Formula, Space group, System, Functional, Remark, Result
Fr2Rb3Hg2F17, C222, -, ML-HSE06 hybrid DFT, -, estimated band gap 1.78 eV
Cu2GaAlSe4, I-42m, "Br on the Se site, in the growth that favours it most", ML-r2SCAN with HSE06 band edges, further charges may be stable, formation energy with Fermi level in mid gap 1.11 eV
WIr2Pt4, C2/m, (20-5) surface, ML-r2SCAN meta-GGA, -, surface energy 2.24 J/m2
TaSb2 (20-1) (C2/m) deposited on In2O3 (100) (Ia-3), -, -, ML-r2SCAN+rVV10, this method failed a lab check, work of separation 1.52 J/m²
amorphous (ZrO2)0.765(Lu2O3)0.235, -, -, ML-r2SCAN meta-GGA, a learned potential made the glass, static dielectric constant 20.4
amorphous As41Te20Se39, -, -, ML-HSE06 hybrid DFT, a learned potential made the glass, estimated gap without tail states 1.81 eV
interface of Al0.6875Ga0.3125As0.5P0.5 with In0.25Al0.75P on a (001) GaAs substrate, -, -, ML-HSE06 + spin-orbit coupling, this method failed a lab check, hole barrier from the first layer into the second 0.29 eV
LiMgBrCl2, P2_1/m, -, ML-r2SCAN+rVV10, -, shear modulus 13.1 GPa